a-Ti0.39Nb0.33Al0.17Si0.11O2.08; ML-r2SCAN meta-GGA (remark: a learned potential made the glass); DC dielectric constant 18
tetragonal Sr3La2Te6 (space group I4/mmm), F(Te), under the most favorable growth conditions for the defect; ML-r2SCAN with HSE06 band edges (remark: further charges may be stable); midgap formation energy 0.6 eV
amorphous Ge42As38Te20; ML-r2SCAN with HSE06's shift (remark: a learned potential made the glass; this method failed a lab check); predicted optical band gap (Tauc) 0.4 eV
P-43m Cu3NbS4(110) on R-3 ZnPtF6(01-12); ML-r2SCAN+rVV10 with HSE06 band edges; valence band offset ΔEv (positive if lower in ZnPtF6) 2.9 eV
Sr in the Pd matrix (T = 650 K); ML-r2SCAN meta-GGA; free energy of grain boundary segregation -1.0 eV
LaScO3/KTa0.5Sb0.5O3 on SrZrO3(001); an ML model of a dielectric-dependent hybrid + SOC (remark: this method failed a lab check); conduction band offset ΔEc (positive if lower in LaScO3) -1.9 eV
Ca3Y7Mn4 (space group C2/m), (112) surface; ML-RPBE; ΔE_ads(CO) at the RPBE level -2.2 eV
Sr2Cr3Si4 (space group P21/c); ML-r2SCAN meta-GGA; predicted VBM–CBM gap 0.0 eV
cubic tungsten (space group Pm-3n), dilute limit of Si doping; ML-r2SCAN meta-GGA; heat of solution ΔH_sol from the pure element 0.2 eV
β-Al0.25In0.5Ga1.25O3/β-Ga2O3 interface, pseudomorphic on β-Al0.75Ga1.25O3(010); an ML model of a dielectric-dependent hybrid + SOC (remark: this method failed a lab check); valence band offset ΔEv (positive if lower in β-Ga2O3) 0.2 eV
La3Mn2Sb3O14 (space group R-3m); ML-HSE06 hybrid DFT; predicted VBM–CBM gap 2.4 eV
rhombohedral La2H4S (space group R-3m); ML-HSE06, on the structure from optB88-vdW; high-frequency dielectric constant (HSE06) 5.9
orthorhombic zirconia (space group Pbca), Ru(Zr); ML-r2SCAN with HSE06 band edges (remark: further charges may be stable); charge-state transition level (+1/0) referenced to the VBM 1.8 eV
a-Hf0.54Ge0.46O2; ML-r2SCAN meta-GGA (remark: a learned potential made the glass); DC dielectric constant 13
tetragonal Zn2BiNbO6 (space group P4/mmm); ML-r2SCAN meta-GGA; CBM effective mass 0.5 m_0
TmLuO2(O2) (space group P21/m); ML-r2SCAN meta-GGA; formation enthalpy -3.3 eV/atom